Estimated by a model fitted to DFT

Q: What does surrogate r2SCAN+rVV10 give for a film of P63/mmc Pm (0001) on Fm-3m PbSe (111) (remark: this method failed a lab check: work of separation)?
A: The work per unit area to separate the interface into two free surfaces is 1.92 J/m².

Q: What does surrogate r2SCAN+rVV10 give for P4/mbm Mo3B2(201) on I4/mcm RbN3(001) (remark: this method failed a lab check: work of separation)?
A: The work per unit area to separate the interface into two free surfaces is 0.93 J/m².

Q: What does surrogate r2SCAN+rVV10 give for Pm-3m CuAu3(111) on P63/mmc MoS2(0001) (remark: this method failed a lab check: work of separation)?
A: The work per unit area to separate the interface into two free surfaces is 0.6 J/m².

Task: estimate the surrogate r2SCAN+rVV10 result for Tl (0001) on C (110) (diamond type) (remark: this method failed its lab check).
Answer: reversible work per unit area to separate the interface into two free surfaces 1.58 J/m²

Q: What does surrogate r2SCAN+rVV10 give for a film of Fd-3m TiW (111) [bcc (111)] on Pm-3m CoGa (111)?
A: The work per unit area to separate the interface into two free surfaces is 5.04 J/m².

Q: What does surrogate r2SCAN+rVV10 give for a film of P63/mmc Re (0001) on Fm-3m Ba2MgWO6 (111) (remark: this method failed a lab check: work of separation)?
A: The work per unit area to separate the interface into two free surfaces is 1.56 J/m².

Q: What does surrogate r2SCAN+rVV10 give for a film of Fm-3m AgBr (110) on F-43m TiCoSb (110)?
A: The work per unit area to separate the interface into two free surfaces is 1.62 J/m².

Q: What does surrogate r2SCAN+rVV10 give for P63/mcm Hf5Si3(0001) on Fm-3m Na2S(111) (remark: this method failed a lab check: work of separation)?
A: The work per unit area to separate the interface into two free surfaces is 1.47 J/m².